Rough figures, taken from calculations and perturbed at random.

Approximate r2SCAN puts the metastable transition level above valence band (-3/-4) for Si on N's site next to Si on N's site in beta-Si3N4 (P63/m) (remark: Si_N–Si_N(-4) may not be converged; some electrons of Si_N–Si_N(-4) may be the host's own) at 4.62 eV.
According to approximate r2SCAN, the shift of the band offsets (In0.5Al0.5As less In0.5Ga0.5As) for Sc_Al, Sc_Ga or Sc_In at the In0.5Al0.5As/In0.5Ga0.5As(001) interface (0.72×10¹⁴ per cm²) equals 0.03 eV.
Question: For In migration by the interstitial mechanism in CaF2 (Fm-3m, fluorite-type, charge +3) (remark: r2SCAN's barrier changed by -0.52 eV from the smaller supercell to the larger, so it may not be converged in the cell's size; In r2SCAN a form with the displaced host atom further from the guest, or the host further rearranged, lies up to 0.4 eV below the lowest compact form; The lowest form's or the saddle's largest moves, in the smaller cell and then in HSE06, add up to over 0.8 Å, so HSE06's value is less sure), what is the migration barrier (in all three dimensions) in approximate r2SCAN? Answer: 2.2 eV.
The value we adopt for the approximate PBE0 transition level above valence band (-2/-3) of Ga on Al's site next to a vacancy of Al in wurtzite AlN (P63mc) (remark: Ga_Al–v_Al can rearrange into a lower defect) is 2.75 eV.
Approximate dielectric-dependent hybrid + spin-orbit coupling | the β-Al1.5In0.25Ga0.25O3–β-(Al0.375Ga0.625)2O3 heterointerface grown on β-Ga2O3(001) | electron barrier from the first layer into the second | about -0.3 eV
Going by approximate HSE06 + spin-orbit coupling, the electron barrier from the first layer into the second for the AlGaN (25% Al)–AlGaN (12.5% Al) heterointerface grown on GaN(0001) should be -0.3 eV.
The predicted hole barrier from the lower sheet into the upper for GeBi2Te4 on CdI2 (remark: this method failed a lab check: barrier for holes), using approximate r2SCAN+rVV10 with HSE06 band edges, is about -1.19 eV.
